Values estimated by a neural network for materials that may not exist.

[ML-r2SCAN meta-GGA] NaLiBe4H10 (C2): cohesive energy = 2.9 eV atom⁻¹
[ML-r2SCAN meta-GGA] Al3Rh13 (Amm2): cohesive energy = 5.5 eV atom⁻¹
[ML-r2SCAN meta-GGA] ZrZnGa (P-62m): cohesive energy = 3.9 eV atom⁻¹
[ML-r2SCAN meta-GGA] Zn4InPS4 (Pmn21): cohesive energy = 3.2 eV atom⁻¹